Estimated by a model fitted to DFT

R-3m RbSmO₂(10-14) with a Fm-3m InTe(111) overlayer / surrogate r2SCAN+rVV10 (remark: this method failed a lab check: work of separation) / ideal work of separation (W_sep): 0.71 J m-2
I4/mcm Pt₃Ge(101) with a Pm-3m SrTl(110) overlayer / surrogate r2SCAN+rVV10 / ideal work of separation (W_sep): 2.45 J m-2
Fm-3m Pt(100) with an I4₁md NbP(101) overlayer / surrogate r2SCAN+rVV10 / ideal work of separation (W_sep): 4.74 J m-2
Fm-3m LiBr(100) on P41212 SiO2(001) / surrogate r2SCAN+rVV10 / ideal work of separation (W_sep): 1.07 J m-2